ML-DFT-r2SCAN gives glassy Si–Al–La–O (26.4 at.% Si, 5.6 at.% Al, 2.8 at.% La and 65.3 at.% O) (remark: a learned potential made the glass) a formation energy per atom of -3.01 eV/atom.
ML-r2SCAN+D3 gives glassy SiSbTeSe (atomic ratio Si:Sb:Te:Se = 37:12:25:26) (remark: a learned potential made the glass) a formation energy per atom of -0.10 eV/atom.
ML-DFT-r2SCAN gives amorphous Si46La35Al19 oxide (remark: a learned potential made the glass) a formation energy per atom of -3.28 eV/atom.
ML-r2SCAN+D3 gives glassy SiAsSbS (atomic ratio Si:As:Sb:S = 3:9:8:80) (remark: a learned potential made the glass) a formation energy per atom of -0.05 eV/atom.